Values estimated by a neural network for possibly hypothetical materials (not simulated directly):

With ML-HSE06, we obtain for BaLu₂O₅Zn (Pnma, no. 62) a formation energy per atom of -3.02 eV atom⁻¹.